Machine-learning estimates (not first-principles results).

K2Na3P3O10 (C2/c) / ML-r2SCAN meta-GGA / hole mass: 14.8 m_e
C10H12O2S4W (P-1, triclinic) / ML-r²SCAN+rVV10 / hole mass: 5.8 m_e
strontium gallate (SrGa2O4) (P6322, hexagonal) / ML-r²SCAN+rVV10 / hole mass: 4.6 m_e
(C8H12N2)(C2H2O4) (P-1, triclinic) / ML-r²SCAN+rVV10 / hole mass: 6.3 m_e
BaSnW2O8 (P21) / ML-r2SCAN meta-GGA / hole mass: 4.8 m_e
Ba3Ir2H12 (P-3m1) / ML-r2SCAN meta-GGA / hole mass: 15.9 m_e
Sr2MoO5 (Cmcm) / ML-r2SCAN meta-GGA / hole mass: 2.83 m_e
C9H5BrO2 (P21, monoclinic) / ML-r²SCAN+rVV10 / hole mass: 5.9 m_e
Ba4Nb2O9 (P-6, hexagonal) / ML-r2SCAN meta-GGA / hole mass: 10.2 m_e
FHfO4V (C2/m, monoclinic) / ML-r2SCAN meta-GGA / hole mass: 4.3 m_e
B2HfK2O10PuZr (R-3m, rhombohedral) / ML-r2SCAN meta-GGA / hole mass: 4.5 m_e
BiCs3PtSr (I4/mmm, tetragonal) / ML-r2SCAN meta-GGA / hole mass: 1.58 m_e
CoCs2H6 (Fm-3m, cubic) / ML-r²SCAN+U / hole mass: 19.6 m_e
Ba2Li2Y4Cr2SN8 (P21/c) / ML-r2SCAN meta-GGA / hole mass: 5.0 m_e
C14H36Cd2Cl8N6 (P-1, triclinic) / ML-r²SCAN+rVV10 / hole mass: 7.1 m_e
NaO8S2Sc (Fm-3m, cubic) / ML-r2SCAN meta-GGA / hole mass: 3.4 m_e
C4N8Zn4 (P21/c, monoclinic) / ML-r²SCAN+rVV10 / hole mass: 1.76 m_e
As2BaCaMg (Cmc21, orthorhombic) / ML-r²SCAN+rVV10 / hole mass: 0.55 m_e
PSbSnZn (I212121, orthorhombic) / ML-r²SCAN+rVV10 / hole mass: 0.255 m_e
Gd2I2Si (P-3m1, trigonal) / ML-r²SCAN+rVV10 / hole mass: 1.08 m_e
H2MoO4 (P21/c, monoclinic) / ML-r²SCAN+rVV10 / hole mass: 5.1 m_e
FGaO4PRb (Pna21, orthorhombic) / ML-r2SCAN meta-GGA / hole mass: 11.8 m_e
B2CaNi2Se10Sr (Cmc21, orthorhombic) / ML-r2SCAN meta-GGA / hole mass: 1.86 m_e
Ba2O6SrW (C2/m, monoclinic) / ML-r2SCAN meta-GGA / hole mass: 3.7 m_e